Q: What does ML-r2SCAN+rVV10 and HSE06 give for Rb₈RhI₂Cl₅O₃ (Pm)?
A: The static relative permittivity is 5.76.

Q: What does ML-r2SCAN give for Ca₂Ru₂O₇ (Ima2)?
A: The static relative permittivity is 40.1.

Q: What does ML-r2SCANh give for CaPbTi₂O₆ (Amm2)?
A: The static relative permittivity is 33.0.

Q: What does ML-r2SCAN+U and HSE06 give for Bi₂FeGaO₆ (Pc)?
A: The static relative permittivity is 42.4.

Task: estimate the ML-r2SCAN result for ScGa2B9O18 (P3).
Answer: static relative permittivity 7.2

Q: What does ML-r2SCAN and HSE06 give for SrMg₂CuF₉ (C2/c)?
A: The static relative permittivity is 8.0.

Q: What does ML-r2SCAN+U and HSE06 give for Rb2Li4Mn3F12 (R3m)?
A: The static relative permittivity is 9.9.

Task: estimate the ML-r2SCAN result for SrCaAs₂O₇ (P-1).
Answer: static relative permittivity 9.9

Q: What does ML-r2SCAN give for Li₆La₂P₃Br₃N₈ (C2/c)?
A: The static relative permittivity is 13.7.

Q: What does ML-r2SCAN give for Pb4Lu2O7 (P21)?
A: The static relative permittivity is 15.4.

Q: What does ML-r2SCAN and r2SCAN+rVV10 give for SrSn2O5(SeO3)2 (P-1)?
A: The static relative permittivity is 8.7.

Q: What does ML-r2SCAN and r2SCAN+rVV10 give for CdBe₃Te₄ (P-43m)?
A: The static relative permittivity is 9.0.

Task: estimate the ML-r2SCAN and HSE06 result for BiAsSe₃ (P2₁/m).
Answer: static relative permittivity 76

Q: What does ML-r2SCAN give for Mg6OS5 (C2/m)?
A: The static relative permittivity is 15.4.

Task: estimate the ML-r2SCAN and r2SCAN+rVV10 result for Sr₄OCl₆ (P321).
Answer: static relative permittivity 7.6

Task: estimate the ML-r2SCAN result for CaAuScTe₂Se (Cmcm).
Answer: static relative permittivity 28.8